# Estimates from a network trained on simulations for materials that may not exist (not first-principles results)

Compound & Method & Remark & Work of separation (WoS) [J/m²] \\
\hline
Nb$_{3}$B$_{2}$(100) on AlAs(110) & ML-r2SCAN+rVV10 & this method failed a lab check & 2.68 \\